Note: every value here is a machine-learned estimate of the named method's result; none was calculated or measured. Some random noise has been added.

If you need the binding energy for substitutional Ta on the Hf site and the Zr_Hf substitutional defect on neighbouring sites in monoclinic HfO2 (remark: all defects neutral), estimated HSE06 gives 0.6 eV.
The estimated HSE06 number for the binding energy (neutral pair relative to its separate neutral parts, positive if bound) of the 1NN complex of one Y atom in place of a host Ga atom with an interstitial Pt atom in Ga2O3 is 0.8 eV.
Based on estimated HSE06, the complex binding energy (sum of the two neutral formation energies minus that of the neutral pair) for a pair of adjacent defects in hafnon, HfSiO4 comprising the In-on-Si substitution and interstitial B is estimated at about 7.7 eV.
Within the estimated HSE06 approximation, the neutral-state binding energy for a pair of adjacent defects in quartz-type GeO2 comprising one Pt atom in an interstitial position and the Zn interstitial takes the value 1.4 eV.
